Crystal, Functional, Remark, Barrier height for electrons going from the first layer to the second layer [eV]
GaAs0.4375P0.5625/In0.0625Al0.9375As0.0625P0.9375 on Ge(110), ML-HSE06 with spin–orbit coupling, this method failed a lab check, -0.30
"Si₀.₀₉₃₇₅Ge₀.₉₀₆₂₅/In₀.₅₆₂₅Al₀.₄₃₇₅As₀.₆₈₇₅Sb₀.₃₁₂₅ heterojunction, strained to AlP₀.₅₆₂₅Sb₀.₄₃₇₅ (001)", ML-HSE06 with spin–orbit coupling, this method failed a lab check, 0.20
"MgS₀.₇₅Te₀.₂₅/In₀.₈₇₅Ga₀.₁₂₅As heterojunction, strained to InP (001)", ML-HSE06 with spin–orbit coupling, this method failed a lab check, -1.35
Hg0.375Cd0.1875Mg0.4375Se/Al0.125Ga0.875As0.375Sb0.625 on ZnS0.25Te0.75(001), ML-HSE06 with spin–orbit coupling, this method failed a lab check, 0.65